# Neural-network predictions for known or invented materials

At the ML-r2SCAN+U shifted to the HSE06 gap level, CaMo(AsO4)2 (space group P-1) shows a photon energy hν at the 10 per micron onset of direct absorption of 4.07 eV.
According to ML-r2SCAN+rVV10 shifted to the HSE06 gap, SnZrRa<sub>2</sub>S<sub>6</sub> (space group Cmc2<sub>1</sub>) has a photon energy hν at the 10 per micron onset of direct absorption of 2.88 eV.
According to ML-r2SCAN shifted to the HSE06 gap, La<sub>2</sub>HSe<sub>2</sub>F (space group P-6m2) has a photon energy hν at the 10 per micron onset of direct absorption of 3.59 eV.
At the ML-r2SCAN+rVV10 shifted to the HSE06 gap level, HgC<sub>4</sub>N<sub>3</sub>H<sub>5</sub>Br<sub>2</sub> (space group P2<sub>1</sub>/m) shows a photon energy hν at the 10 per micron onset of direct absorption of 4.17 eV.
According to ML-r2SCAN shifted to the HSE06 gap, Ga<sub>6</sub>Mg<sub>2</sub>O<sub>11</sub> (space group Pnnm) has a photon energy hν at the 10 per micron onset of direct absorption of 5.68 eV.
According to ML-r2SCAN+rVV10 shifted to the HSE06 gap, CuHO2F4 (space group P21/c) has a photon energy hν at the 10 per micron onset of direct absorption of 3.26 eV.
According to ML-r2SCAN+rVV10 shifted to the HSE06 gap, CuGdS<sub>2</sub> (space group R-3m) has a photon energy hν at the 10 per micron onset of direct absorption of 3.40 eV.
According to ML-r2SCAN+rVV10 shifted to the HSE06 gap, Sc<sub>4</sub>Ge<sub>4</sub>NO<sub>2</sub>F<sub>27</sub> (space group P1) has a photon energy hν at the 10 per micron onset of direct absorption of 5.82 eV.